Machine-learning estimates, not calculations

crystal  method  remark  W_sep [J m-2]
CdSnAs₂(101) covered by Co₂Si(001)  surrogate r²SCAN+rVV10  this method failed a lab check: work of separation  1.9
Fm-3m Cu(110) on Fm-3m Na2Se(110)  surrogate r²SCAN+rVV10  this method failed a lab check: work of separation  0.9
InVO₄(010) covered by TaS₂(0001)  surrogate r²SCAN+rVV10  this method failed a lab check: work of separation  0.3
MoP₂(010) covered by NbAs(001)  surrogate r²SCAN+rVV10  -  3.6
TaAs₂(201̄) covered by HfSi₂(021)  surrogate r²SCAN+rVV10  -  1.8
Pa-3 PtAs2(110) on R-3m KHoS2(10-14)  surrogate r²SCAN+rVV10  -  0.7
P4/mmm NbIr(100) on Pm-3m TiIr3(111)  surrogate r²SCAN+rVV10  -  5.1
R-3m YOF(0001) on C2/m Lu2Si2O7(110)  surrogate r²SCAN+rVV10  -  1.2
MoP(101̄1) covered by Ti(101̄0)  surrogate r²SCAN+rVV10  -  4.8
P42/mnm MnO2(100) on R-3 MnTiO3(0001)  surrogate r²SCAN+rVV10  -  0.9
TaSi₂(101̄0) covered by ScGe(010)  surrogate r²SCAN+rVV10  -  2.5
AgAlTe₂(110) covered by AlNbO₄(201̄)  surrogate r²SCAN+rVV10  -  0.6
Cd(0001) on top of B-terminated VB₂(0001)  surrogate r²SCAN+rVV10  this method has passed no lab check, and failed one on pairs that react  1.6
β-Co(111) covered by TiSi(001)  surrogate r²SCAN+rVV10  -  3.7
RbLaSe₂(101̄4) covered by MgCu₂(111)  surrogate r²SCAN+rVV10  this method failed a lab check: work of separation  1
Sc₂Si₂O₇(110) covered by ThTe(111)  surrogate r²SCAN+rVV10  this method failed a lab check: work of separation  1.5